Rough figures, taken from calculations and perturbed at random

bixbyite In2O3, nearest-neighbor pair of a F_i interstitial and F substituting for O by approximate HSE06 (remark: F_i can rearrange into a lower defect) => binding energy with pair and constituents neutral 3 eV
4H-SiC, Ga on the Si site beside As at a Si site by approximate HSE06 => binding energy (positive if they attract) (Fermi level at the valence band's top) 0.07 eV
Si [Fd-3m], O(i) carrying total charge 0, diamond-cubic by approximate r2SCAN (remark: At the highest saddle the closed shell isn't the lowest electronic state) => migration barrier (in all three dimensions) 2.79 eV
sinoite (Si2N2O), single C atom replacing N as a nearest neighbour of C substituting for N by approximate HSE06 => 0/-1 thermodynamic level (from VBM) 2.11 eV
theta-Al2O3, empty Al lattice site in the first coordination shell of substitutional Mg on the Al site by approximate HSE06 (remark: Mg_Al–v_Al can rearrange into a lower defect) => -1/-2 level relative to the VBM 1.5 eV
bulk 2H-MoS2, 1NN complex of a single Nb atom replacing Mo with a single O atom replacing S by approximate HSE06 => neutral binding energy 0.47 eV
ZrO2, Na_i in charge state +1, tetragonal by approximate r2SCAN (remark: With this defect the whole of the smaller supercell can distort from the tetragonal structure, and fall in r2SCAN by 0.2 eV; The lowest form's or the saddle's largest moves, in the smaller cell and then in HSE06, add up to over 0.8 Å, so HSE06's value is less sure) => rate-limiting migration barrier (in all three dimensions) 3.15 eV
h-BN [P63/mmc], Be substituting for B next to Mg replacing a B atom by approximate HSE06 (remark: the host may rearrange around Be_B–Mg_B(+1); Be_B–Mg_B(0) has rearranged away from the named sites) => thermodynamic charge transition level (+1/0) from the valence band -0.47 eV
monoclinic HfO2, Si at a Hf site next to a Ta atom occupying a Hf site by approximate HSE06 => equilibrium binding energy at mid-gap 0.16 eV
beta-Ga2O3 [C2/m], Be_Ga substitution paired with N substituting for O by approximate HSE06 => complex binding energy for total charge -2 -1.09 eV
cuprite Cu2O, Cl atom occupying an O site next to an O vacancy by approximate HSE06 => 0/-1 thermodynamic level (from VBM) 1.63 eV
wurtzite ZnO, extra H atom between lattice sites with the V_O defect as its nearest neighbour by approximate HSE06 (remark: the atom fills the vacancy) => neutral binding energy 0.78 eV
W, Mo(W) diffusing via V(W), bcc by approximate r2SCAN => migration energy (in all three dimensions) 1.5 eV
WS2 [P63/mmc], As(i), q = -1, bulk 2H by approximate HSE06 (remark: In r2SCAN a form with the displaced host atom further from the guest, or the host further rearranged, lies up to 0.3 eV below the lowest compact form) => diffusion barrier (within the (0 0 1) plane) 0.95 eV
crystalline InGaZnO4, with Ga and Zn ordered in rows, Al_Ga-Al_Zn pair by approximate HSE06 => binding energy for E_F pinned at the valence band's top -0.37 eV
zinc-blende SiGe [F-43m], nearest-neighbor pair of an extra, interstitial F atom and B in place of one Si atom, an ordered alloy by approximate HSE06 (remark: B_Si–F_i can rearrange into a lower defect; B_Si(-1) can rearrange into a lower defect; F_i can rearrange into a lower defect) => binding energy (positive if they attract) (B_Si(-1) + F_i(-1) → B_Si–F_i(-2)) -0.33 eV